Machine-learning estimates, not calculations

1. monoclinic HfO2, Lu replacing a Hf atom paired with an extra, interstitial O atom: ML-HSE06 pair binding energy for a Fermi level at mid-gap -0.13 eV
2. 3C-SiC (F-43m), B_Si substitution paired with a Be atom occupying a Si site: ML-predicted HSE06 binding energy of the pair in charge state -2 -0.21 eV